Output of a DFT surrogate for possibly hypothetical materials.

| crystal | functional | remark | electron barrier height [eV] |
|---|---|---|---|
| Im3̄m Ta (110) contact to Fm3̄m GeTe (111) | ML-r2SCAN+rVV10 with HSE06 band edges | this method failed a lab check | 0.15 |
| Pm3̄m MgAu (111) contact to R3̄m KYS₂ (101̄4) | ML-r2SCAN+rVV10 with HSE06 band edges | this method failed a lab check | 0.79 |
| P2₁/m ZrTe₃ (001) contact to P6₃/mmc Al₅C₃N (0001) | ML-r2SCAN+rVV10 with HSE06 band edges | this method failed a lab check | 1.89 |
| I4/mmm In (110) contact to Fm3̄m LiCl (100) | ML-r2SCAN+rVV10 with HSE06 band edges | this method failed a lab check | 3.75 |
| R-3m PtCoO2(0001) on Pn-3m Ag2O(100) | ML-r2SCAN+rVV10 with HSE06 band edges | this method failed a lab check | 0.09 |
| Fd-3m YRh2(100) on Pnnm FeSe2(101) | ML-r2SCAN+rVV10 with HSE06 band edges | this method failed a lab check | 1.06 |
| Fm3̄m PtIn₂ (110) contact to Pnma MgB₄ (101), lattice match 2 | ML-r2SCAN+rVV10 with HSE06 band edges | this method failed a lab check | 0.99 |
| Pm3̄m FeNi₃ (110) contact to P3₂21 SiO₂ (011̄1) | ML-r2SCAN+rVV10 with HSE06 band edges | this method failed a lab check | 3.42 |